Surrogate-model predictions

[ML-hybrid DFT (HSE06)] Si, N(i)-Na(i) complex: binding energy E_b (neutral defects, energy cost of separating the pair) = 1.48 eV
[estimated hybrid DFT (HSE06)] ZnO, In(Zn)-Mn(i) complex (remark: shallow levels aren't counted): E(+/0) - E_VBM = 2.48 eV